Estimated by a model fitted to DFT

ML-r2SCAN+rVV10 gives orthorhombic SrRuO3 (010) on tetragonal Mo2N (001) an interface separation energy of 3.22 J/m2.